* Li₂YGaS₄ [I4̄]: ML-r2SCAN + SOC conduction-band spin splitting 0.0 meV
* BeCa₄O₅ [C2/m]: ML-r2SCAN + SOC conduction-band spin splitting 0.0 meV
* Na₂TiHF₇ [P2₁/m]: ML-r2SCAN + SOC conduction-band spin splitting 0.0 meV
* BaPbS₃ [C2/c]: ML-r2SCAN + SOC conduction-band spin splitting 0.0 meV